Estimates for ideal, clean interfaces

{"compound": "rhombohedral Al4C3 (0001) covered by body-centered cubic Na (110)", "method": "surrogate r2SCAN+rVV10", "remark": "this method failed a lab check: work of separation", "W_sep [J/m²]": 0.6}
{"compound": "cubic InP (110) covered by orthorhombic ScAlO3 (001)", "method": "surrogate r2SCAN+rVV10", "W_sep [J/m²]": 0.7}
{"compound": "scheelite-type SrZnF4 (101) covered by hexagonal SrAs (10-10)", "method": "surrogate r2SCAN+rVV10", "W_sep [J/m²]": 1.6}
{"compound": "CsCl-type VTc (100) covered by Cu3Au-type NbIr3 (111)", "method": "surrogate r2SCAN+rVV10", "W_sep [J/m²]": 5.4}
{"compound": "tetragonal Ni3P (101) covered by CrSi2-type NbGe2 (0001)", "method": "surrogate r2SCAN+rVV10", "W_sep [J/m²]": 3.1}
{"compound": "orthorhombic Fe3C (110) covered by cubic LaH2 (111)", "method": "surrogate r2SCAN+rVV10", "W_sep [J/m²]": 1.8}
{"compound": "AlB2-type ThNi2 (10-10) covered by hexagonal WC (10-10)", "method": "surrogate r2SCAN+rVV10", "W_sep [J/m²]": 4.5}
{"compound": "orthorhombic Ru4Si3 (001) covered by CrB-type NiB (010)", "method": "surrogate r2SCAN+rVV10", "W_sep [J/m²]": 3.4}